| compound | space group | theory | result |
|---|---|---|---|
| Y2ScGe2 | P4/mbm, No. 127 | ML-r2SCAN | light transmittance τv of a 10 nm layer 27 % |
| Ca11Sn2Bi3Pb3 | R-3m, No. 166 | ML-r2SCAN+rVV10 | DOS(EF) 0.33 per eV per atom |
| Zr3In2Fe4Ni2Mo4 | Cmcm, No. 63 | ML-r2SCAN | absorptive part of the interband relative permittivity at 2 eV 27 |
| Ag2MgGeS4 | I-42m, No. 121 | ML-r2SCAN | vibrational free energy at 100 K 30 meV atom⁻¹ |